ML-r2SCAN+rVV10 shifted to the HSE06 gap predicts that Li₃Sr₂USe₆ (space group C2/m) has a refractive index at long wavelengths of 2.4.
ML-r2SCAN shifted to the HSE06 gap + spin-orbit coupling predicts that K₂PaF₇ (space group C2/c) has a refractive index at long wavelengths of 1.56.
ML-r2SCAN shifted to the HSE06 gap gives Cs₃SrLi₃Zn₃S₇ (space group I-4m2) a refractive index at long wavelengths of 2.1.
ML-r2SCAN+rVV10 shifted to the HSE06 gap gives BaMgS₂ (space group Cccm) a refractive index at long wavelengths of 2.1.
ML-r2SCAN+U shifted to the HSE06 gap gives YCo₂F₉ (space group C2) a refractive index at long wavelengths of 1.54.
ML-r2SCAN shifted to the HSE06 gap predicts that NaZn₂InTe₄ (space group Pmn2₁) has a refractive index at long wavelengths of 2.6.
ML-r2SCAN+rVV10 shifted to the HSE06 gap predicts that Ge₇H₁₁ClCuN₂O (space group P-1) has a refractive index at long wavelengths of 2.2.
ML-r2SCAN+rVV10 shifted to the HSE06 gap predicts that AcCu3O2(SeO3)2I (space group Pmmn) has a refractive index at long wavelengths of 2.1.